Machine-learning estimates, not calculations

monoclinic HfO2, Ba_Hf-La_Hf complex; ML-predicted HSE06; energy gain upon Ba_Hf(-2) + La_Hf(-1) → Ba_Hf–La_Hf(-3) -0.08 eV
θ-Al2O3, B_Al substitution next to a copper interstitial; surrogate HSE06; energy lowering upon pairing, B_Al(0) + Cu_i(+2) → B_Al–Cu_i(+2) 0.79 eV
4H-SiC, 1NN complex of In on the Si sublattice with a single As atom replacing Si; ML-HSE06; pair binding energy for a Fermi level at mid-gap 0.42 eV
diamond cubic Si, Al on Si's site next to Pd on Si's site; ML-predicted HSE06; binding energy (positive if they attract) (Al_Si(-1) + Pd_Si(+2) → Al_Si–Pd_Si(+1)) 1.25 eV
α-quartz SiO2, complex of lithium at a silicon site and a Li_i interstitial; surrogate HSE06; complex binding energy with E_F at the valence band's top 0.15 eV
alpha-quartz GeO2, nearest-neighbor pair of a vacant Ge site and S in place of one O atom; ML-HSE06; binding energy for E_F pinned at the conduction band's bottom 1.49 eV
wurtzite GaN, Re_Ga-Sn_Ga complex; ML-estimated HSE06; Fermi-level-dependent binding energy at the valence band's top -1.46 eV